ML-r2SCAN predicts that HoFeAl₅ (P4/mmm, #123) has a shear modulus G of 76 GPa.

ML-r²SCAN+rVV10 gives Pb3SnSe4 (P4/mmm) a shear modulus G of 30.3 GPa.